{"formula": "Ca2ZnCu7O18", "sg": "P-1", "xc": "ML-r2SCAN+U", "bulk modulus B [GPa]": 83}
{"formula": "orthorhombic Ni6MnCa3Li6N6", "sg": "Pmmm, #47", "xc": "ML-DFT (PBEsol)", "electrical resistivity at 300 K [μΩ·cm]": 12}